Rough figures, taken from calculations and perturbed at random

approximate HSE06 gives a vacant O site next to one H atom in an interstitial position in cuprite (Cu2O) (remark: the host may rearrange around H_i(-1)) a complex binding energy, v_O(0) + H_i(-1) → v_O–H_i(-1) of 0.66 eV.

approximate HSE06 predicts that a complex of a H atom at an interstitial site and a H interstitial in zinc-blende InP (F-43m) has a binding energy (positive if they attract) (H_i(+1) + H_i(+1) → H_i–H_i(+2)) of -0.48 eV.